Estimated by a model fitted to DFT

At the ML-r2SCAN+rVV10 level, P-3m1 Ni2In3(0001) on F-43m GaP(110) (remark: this method failed a lab check: work of separation) shows a work of separation of 1.2 J/m². According to ML-r2SCAN+rVV10, Ag3Sn(100) (Pmmn) on top of V3Ge(110) (Pm-3n) has a work of separation of 3.1 J/m². At the ML-r2SCAN+rVV10 level, Cmcm ScSi(111) on P42/mnm MgF2(100) (remark: this method failed a lab check: work of separation) shows a work of separation of 0.7 J/m². According to ML-r2SCAN+rVV10, the Ru(0001)/CaMoO4(001) (scheelite structure) interface (remark: this method failed a lab check: a work of adhesion's change between two substrates) has a work of separation of 1.1 J/m².